Machine-learning estimates, not calculations

corundum (Al2O3), interstitial Cu next to interstitial O; surrogate HSE06; binding energy of the pair in charge state -1: 1.38 eV
monoclinic ZrO2, vacancy on the O sublattice in the first coordination shell of the O monovacancy; surrogate HSE06 (remark: shallow levels aren't counted); transition level above valence band (+3/+2): 3.49 eV